Formula & Symmetry & Method & Static dielectric constant \\
\hline
Ca7(SN2)3F8 & R-3m & ML-r²SCANh & 8.6 \\
Al3 As3 Be1 Po1 & Pmn21 & ML-HSEsol & 10.3 \\
As1 F1 Hf1 O4 & C2/c & ML-r2SCAN & 10.2 \\
copper gallium sulfide CuGa5S8 & F-43m & ML-r2SCAN & 13.5 \\
strontium magnesium aluminum fluoride Sr15MgAl6F50 & P-1 & ML-HSE06 & 9.6 \\
Ba6Bi2Co4O15 & P-1 & ML-r²SCAN+U and PBEsol+U & 23.4 \\
Ba2 F2 O1 & Ibam & ML-r2SCAN & 10.3 \\
samarium americium rhodium oxide SmAm2Rh3O9 & C2/m & ML-r2SCAN & 21.0 \\
SrCaMn2O6 & Cmmm & ML-r²SCAN+U and HSE06 & 49.1 \\
RaSrLaBiO6 & P21/m & ML-r2SCAN & 22.6 \\
C2 O5 Sr1 & Cm & ML-HSE06 & 6.16 \\
cesium cerium tantalum oxide CsCeTa2O7 & P4/mmm & ML-r²SCAN+U and HSE06 & 39.5 \\
LiHfCoSn & F-43m & ML-r2SCAN & 30.6 \\
cadmium zinc oxide CdZnO2 & Pna21 & ML-r2SCAN & 11.0 \\
ZnCd3Te4 & I-42m & ML-HSEsol & 10.0 \\
Cs2 F5 Hf1 K1 O1 & I4mm & ML-r2SCAN & 8.3 \\